Estimates for ideal, clean interfaces

Compound & Theory & Remark & Interfacial work of separation [J m⁻²] \\
\hline
interface between La(001) and Ti-terminated PbTiO$_{3}$(100) & ML-estimated r2SCAN+rVV10 & this method failed a lab check: a work of adhesion's change between two substrates & 2.71 \\
Pm-3m TbZn(111) on P42/mnm CoGa3(111) & ML-estimated r2SCAN+rVV10 & - & 2.87 \\
tetragonal BaCu$_{2}$O$_{2}$(001)/orthorhombic Cs$_{2}$S$_{3}$(010) stack & ML-estimated r2SCAN+rVV10 & - & 0.76 \\
P6/mmm BaAg5(11-21) on Fm-3m MgS(100) & ML-estimated r2SCAN+rVV10 & this method failed a lab check: work of separation & 0.62 \\
P4/mbm V3B2(100) on Fm-3m NiO(100) & ML-estimated r2SCAN+rVV10 & this method failed a lab check: work of separation & 2.56 \\
hexagonal La(0001)/cubic PtAl(111) stack & ML-estimated r2SCAN+rVV10 & - & 3.57 \\
interface between Ag(111) and corundum-type Ga$_{2}$O$_{3}$(0001) & ML-estimated r2SCAN+rVV10 & this method failed a lab check: a work of adhesion's change between two substrates & 1 \\
cubic YZn(111)/bcc Li(100) stack & ML-estimated r2SCAN+rVV10 & - & 1.59 \\